These calculated values have been blurred a little, so none is exact

compound, case, theory, result
wurtzite ZnO, defect pair of a Ga-for-Zn substitution and a N-for-O substitution (Ga_Zn–N_O), approximate DFT-HSE06, binding energy (positive if they attract) (Ga_Zn(+1) + N_O(-1) → Ga_Zn–N_O(0)) 1.03 eV
rocksalt MgO, oxygen divacancy (V_O–V_O), approximate DFT-HSE06, transition level above valence band (+4/+3) 1.43 eV